# Machine-learning estimates (not first-principles results)

When Yb(OH)2Cl (space group P2_1/m) is calculated with ML-r²SCAN+rVV10 (remark: without LO-TO splitting), the top optical phonon is 3775 cm⁻¹.
When CaCoN (space group Amm2) is calculated with ML-r2SCAN (remark: without LO-TO splitting), the top optical phonon is 753 cm⁻¹.
We ran ML-r2SCAN on Zr3Mn2Nb2FeSi5 (space group Immm) (remark: without LO-TO splitting) and found that its top optical phonon is 426 cm⁻¹.
When Ca2CuO2F2 (space group I4/mmm) is calculated with ML-r2SCAN (remark: without LO-TO splitting), the top optical phonon is 571 cm⁻¹.
We ran ML-r2SCAN on Cs2Ga2O6·H2O (space group Pbcm) (remark: without LO-TO splitting) and found that its top optical phonon is 3697 cm⁻¹.
We ran ML-r²SCAN+rVV10 on ordered Mg0.5Hg0.5S (space group P-4m2) (remark: without LO-TO splitting) and found that its top optical phonon is 337 cm⁻¹.
We ran ML-r2SCAN on Ti3Cr3O (space group Fd-3m) (remark: without LO-TO splitting) and found that its top optical phonon is 532 cm⁻¹.
When FePdO3 (space group Fmm2) is calculated with ML-r2SCAN (remark: without LO-TO splitting), the top optical phonon is 623 cm⁻¹.
When CaTiN2 (space group P3m1) is calculated with ML-r2SCAN (remark: without LO-TO splitting), the top optical phonon is 702 cm⁻¹.
We ran ML-r²SCANh on LaLuN2 (space group R-3m) (remark: without LO-TO splitting) and found that its top optical phonon is 480 cm⁻¹.
When TaS4 (space group C2/c) is calculated with ML-r²SCAN+rVV10 (remark: without LO-TO splitting), the top optical phonon is 529 cm⁻¹.
When Li3Mg2HI8 (space group Pnma) is calculated with ML-r²SCAN+rVV10 (remark: without LO-TO splitting), the top optical phonon is 849 cm⁻¹.
When Zr3TiZn4O12 (space group R32) is calculated with ML-HSE06 (remark: without LO-TO splitting), the top optical phonon is 745 cm⁻¹.
We ran ML-r2SCAN on Sc3O2I5 (space group Pnma) (remark: without LO-TO splitting) and found that its top optical phonon is 575 cm⁻¹.
We ran ML-r2SCAN on Sb2Mo3O12 (space group C2/c) (remark: without LO-TO splitting) and found that its top optical phonon is 989 cm⁻¹.
We ran ML-r2SCAN on Ca5V7P6 (space group P31m) (remark: without LO-TO splitting) and found that its top optical phonon is 408 cm⁻¹.
When HoBiO3 (space group Pnma) is calculated with ML-r²SCAN+U (remark: without LO-TO splitting), the top optical phonon is 583 cm⁻¹.
When TlGeTaS5 (space group P-1) is calculated with ML-r²SCANh (remark: without LO-TO splitting), the top optical phonon is 457 cm⁻¹.
We ran ML-r²SCAN+rVV10 on Na2Te2 (space group P6_3/mmc) (remark: without LO-TO splitting) and found that its top optical phonon is 184 cm⁻¹.
We ran ML-r²SCAN+U on Mg2ZnIr3O6F6 (space group P-1) (remark: without LO-TO splitting) and found that its top optical phonon is 742 cm⁻¹.
We ran ML-r²SCAN+U on FePO4-II (remark: without LO-TO splitting) and found that its top optical phonon is 1154 cm⁻¹.
We ran ML-r2SCAN on In2ZrSe3 (space group P2_1/m) (remark: without LO-TO splitting) and found that its top optical phonon is 234 cm⁻¹.
When Ba2Na3CaUGe2F24 (space group I-4) is calculated with ML-r²SCAN+U (remark: without LO-TO splitting), the top optical phonon is 629 cm⁻¹.
We ran ML-r2SCAN on Ag2MgSiS4 (space group Pmn2_1) (remark: without LO-TO splitting) and found that its top optical phonon is 510 cm⁻¹.
When MnGaFeNi (space group C2/m) is calculated with ML-r2SCAN (remark: without LO-TO splitting), the top optical phonon is 254 cm⁻¹.
We ran ML-r2SCAN on Cu2O (space group Pn-3m) (remark: without LO-TO splitting) and found that its top optical phonon is 656 cm⁻¹.
When Mn4Al6Mo12Ir8O45 (space group P2/m) is calculated with ML-r²SCAN+U (remark: without LO-TO splitting), the top optical phonon is 799 cm⁻¹.
We ran ML-r²SCANh on Ag2CdSiTe3Bi (space group P21) (remark: without LO-TO splitting) and found that its top optical phonon is 390 cm⁻¹.
We ran ML-r2SCAN on Ba2LaW2N6 (space group I4/mmm) (remark: without LO-TO splitting) and found that its top optical phonon is 813 cm⁻¹.
We ran ML-r²SCAN+rVV10 on Ag2MnHgSe4 (space group P-1) (remark: without LO-TO splitting) and found that its top optical phonon is 245 cm⁻¹.
We ran ML-r2SCAN on ZrSn (space group Cmcm) (remark: without LO-TO splitting) and found that its top optical phonon is 216 cm⁻¹.
When NaLi8NSe3 (space group P-1) is calculated with ML-r2SCAN (remark: without LO-TO splitting), the top optical phonon is 561 cm⁻¹.